Estimated by a model fitted to DFT

Q: What does ML-estimated HSE give for the (Ga<sub>Si</sub>–In<sub>Si</sub>) defect complex in 4H-CSi?
A: The pair binding energy (positive = bound) for (Ga<sub>Si</sub>–In<sub>Si</sub>)<sup>0</sup> formed from Ga<sub>Si</sub><sup>0</sup> + In<sub>Si</sub><sup>0</sup> is 0.27 eV.